These calculated values have been blurred a little, so none is exact.

The approximate HSE06 value of the pairing energy (neutral pair from neutral constituents, positive if bound) for the Mg–C complex (MgAl–CAl) in alpha-aluminum(III) oxide (R-3c) is 4.50 eV.
System: the vacancy–Ge complex (VO–GeY) in cubic yttrium sesquioxide (Ia-3); functional: approximate r²SCAN; (+1/+3) charge transition level above the VBM: about 2.49 eV.
If you need the minimum computed energy of the pair at 3.96 Å relative to the pair at its shortest separation (total charge +3) for Cl on O's site next to a vacancy of O in alpha-Al2O3 (R-3c), approximate r²SCAN gives about 0.57 eV.
Entry for Si on La's site next to Sr on La's site in hexagonal La2O3 (P-3m1): approximate HSE06 (0/+1) charge transition level above the VBM = about 0.9 eV.
